Compound & Symmetry & Case & Functional & E_surf [J/m2] \\
\hline
Y18TiZn2Ga3 & P4/mmm & (201) surface & ML-r2SCAN & 1.11 \\
SrMo3NbN5 & P4mm & (101) facet & ML-r2SCAN+rVV10 & 1.97 \\